Estimates, from a fitted model

# ML-estimated lattice constant c [Å]
tetragonal Mn(SiPt)2 (P4/mbm): 5.13
tetragonal Al8Au4SiYb (P4/mmm): 15.20
hexagonal Mo2SbC (P63/mmc): 11.63
tetragonal NaAs3 (sodium arsenide) (I4/mcm): 11.17
tetragonal Zn2InAgSe4 (zinc indium silver selenide) (I-42m): 10.92
tetragonal SrAgIO (P4/nmm): 14.29
hexagonal Ce3CoInS7 (cerium cobalt indium sulfide) (P63): 5.99
ILaTe (P4/nmm): 10.58
tetragonal Cs4K2CuSi2S8 (P42/mnm): 10.27
hexagonal In-Ir-Ga compound InIrGa (P63/mmc): 7.33
hexagonal Zr5CuSb3 (zirconium copper antimonide) (P63/mcm): 5.35
tetragonal SiWO4 (I41/a): 7.79
tetragonal ZrRbSbAs (P4/nmm): 13.86
tetragonal K3PtH5 (potassium platinum hydride) (P4/mbm): 6.42
tetragonal EuZrSb (europium zirconium antimonide) (I4/mmm): 14.38
La0.7Eu0.3Cu1.25As2 (I4/mmm): 11.79
hexagonal Rb3Nb3Si2S13 (P-62m): 8.36
trigonal Cu4Ta2O9 (copper tantalum oxide) (P-3c1): 10.43
hexagonal Ru-Rh compound Ru0.38Rh0.62 (P63/mmc): 6.65
tetragonal La-Nd-Mn compound LaNdMn11 (I4/mmm): 5.87
Sc2MnIr5C2 (P4/mbm): 3.571
LaFe2P3O12 (P63/m): 9.92
rhombohedral Na-Li-In compound Na2Li5In4 (R-3m): 15.50
hexagonal Ru-Pb compound RuPb (P6/mmm): 3.632
rhombohedral Ni-Ag compound Ni8Ag41 (R-3): 9.20
tetragonal Gd0.8Sm0.2VO4 (gadolinium samarium vanadium oxide) (I41/amd): 6.28
tetragonal Ag2BaSe4Si (I-42m): 8.40
Nb5O6 (P63/mcm): 7.45
hexagonal Co0.95Ni0.05S (cobalt nickel sulfide) (P63/mmc): 6.60
Er9Mo4Si (P63/mmc): 9.45
rhombohedral La3Ni2Sb3O14 (R-3m): 17.24
hexagonal Li2Mo3WO12 (lithium molybdenum tungsten oxide) (P63): 9.16